Predictions of a model fitted to DFT

According to ML-r²SCAN with HSE06 band edges, a Nb3In/zinc oxide (0001) Schottky junction (remark: this method failed a lab check) has a Schottky barrier to the conduction band of -0.55 eV. According to ML-r²SCAN with HSE06 band edges, a Ti5Ge3/silicon(001) Schottky junction (remark: this method failed a lab check) has a Schottky barrier to the conduction band of 0.31 eV. According to ML-r²SCAN with HSE06 band edges, a titanium digermanide/gallium nitride (10-10) Schottky junction (remark: this method failed a lab check) has a Schottky barrier to the conduction band of 0.55 eV. At the ML-r²SCAN with HSE06 band edges level, a zirconium trialuminide/aluminum nitride (0001) Schottky junction (remark: this method failed a lab check) shows a Schottky barrier to the conduction band of 2.57 eV. According to ML-r²SCAN with HSE06 band edges, a Nb4N5/gallium nitride (0001) Schottky junction (remark: this method failed a lab check) has a Schottky barrier to the conduction band of 0.86 eV. According to ML-r²SCAN with HSE06 band edges, a scandium antimonide/Ga2AsP(001) Schottky junction (remark: this method failed a lab check) has a Schottky barrier to the conduction band of 0.96 eV. At the ML-r²SCAN with HSE06 band edges level, a dihafnium silicide/AlGaN2(10-10) Schottky junction (remark: this method failed a lab check) shows a Schottky barrier to the conduction band of 1.35 eV. At the ML-r²SCAN with HSE06 band edges level, ScPt on 3C-SiC(001) (remark: this method failed a lab check) shows a Schottky barrier to the conduction band of 0.51 eV. According to ML-r²SCAN with HSE06 band edges, a LaIr5/silicon(001) Schottky junction, with Bi segregation (remark: this method failed a lab check) has a Schottky barrier to the conduction band of 0.47 eV. According to ML-r²SCAN with HSE06 band edges, a ScIn3/germanium(110) Schottky junction (remark: this method failed a lab check) has a Schottky barrier to the conduction band of 0.45 eV. At the ML-r²SCAN with HSE06 band edges level, YIr2 on N-terminated diamond(001) (remark: this method failed a lab check) shows a Schottky barrier to the conduction band of 3.48 eV. At the ML-r²SCAN with HSE06 band edges level, Nb2Se3 on Ge(111) (remark: this method failed a lab check) shows a Schottky barrier to the conduction band of 0.53 eV. At the ML-r²SCAN with HSE06 band edges level, Ca2N on AlGaN2(10-10) (remark: this method failed a lab check) shows a Schottky barrier to the conduction band of 1.94 eV. According to ML-r²SCAN with HSE06 band edges, a gadolinium diboride/germanium(111) Schottky junction (remark: this method failed a lab check; 4f levels left out) has a Schottky barrier to the conduction band of 0.46 eV. According to ML-r²SCAN with HSE06 band edges, a Hf2Au/beryllium telluride (001) Schottky junction (remark: this method failed a lab check) has a Schottky barrier to the conduction band of 1.63 eV. According to ML-r²SCAN with HSE06 band edges, RuB2 on CdSe(10-10) (remark: this method failed a lab check) has a Schottky barrier to the conduction band of -0.21 eV. According to ML-r²SCAN with HSE06 band edges, YAu on GaP(001) (remark: this method failed a lab check) has a Schottky barrier to the conduction band of 0.77 eV. At the ML-r²SCAN with HSE06 band edges level, a Sc3CoC4/O-terminated diamond(001) Schottky junction (remark: this method failed a lab check) shows a Schottky barrier to the conduction band of 3.64 eV. According to ML-r²SCAN with HSE06 band edges, a dirhodium phosphide/diamond(001) Schottky junction (remark: this method failed a lab check) has a Schottky barrier to the conduction band of 4.50 eV. At the ML-r²SCAN with HSE06 band edges level, YCu5 on Ge(110) (remark: this method failed a lab check) shows a Schottky barrier to the conduction band of 0.45 eV. According to ML-r²SCAN with HSE06 band edges, a TiIr/InGaAs2(001) Schottky junction (remark: this method failed a lab check) has a Schottky barrier to the conduction band of -0.18 eV. According to ML-r²SCAN with HSE06 band edges, a divanadium carbide/InAlP2(110) Schottky junction (remark: this method failed a lab check) has a Schottky barrier to the conduction band of 0.93 eV. According to ML-r²SCAN with HSE06 band edges, a Ti2Ga/6H-SiC(0001) Schottky junction (remark: this method failed a lab check) has a Schottky barrier to the conduction band of 0.69 eV. At the ML-r²SCAN with HSE06 band edges level, HfRh3 on 6H-SiC(000-1) (remark: this method failed a lab check) shows a Schottky barrier to the conduction band of 1.13 eV. According to ML-r²SCAN with HSE06 band edges, CuSe2 on GaAs(110) (remark: this method failed a lab check) has a Schottky barrier to the conduction band of 0.74 eV. According to ML-r²SCAN with HSE06 band edges, a VRh/InGaP2(110) Schottky junction (remark: this method failed a lab check) has a Schottky barrier to the conduction band of 0.81 eV. According to ML-r²SCAN with HSE06 band edges, a tungsten mononitride/4H-SiC(0001) Schottky junction (remark: this method failed a lab check) has a Schottky barrier to the conduction band of 0.95 eV. At the ML-r²SCAN with HSE06 band edges level, YB12 on InAs(110) (remark: this method failed a lab check) shows a Schottky barrier to the conduction band of -0.58 eV. According to ML-r²SCAN with HSE06 band edges, a Ta2AlC/diamond(110) Schottky junction (remark: this method failed a lab check) has a Schottky barrier to the conduction band of 4.43 eV. According to ML-r²SCAN with HSE06 band edges, Zr3Cu4Si2 on Ga2AsP(001) (remark: this method failed a lab check) has a Schottky barrier to the conduction band of 0.93 eV. At the ML-r²SCAN with HSE06 band edges level, HfSi2 on diamond(111) (remark: this method failed a lab check) shows a Schottky barrier to the conduction band of 3.98 eV. According to ML-r²SCAN with HSE06 band edges, a Cu3Se2/cadmium sulfide (000-1) Schottky junction (remark: this method failed a lab check) has a Schottky barrier to the conduction band of 0.76 eV.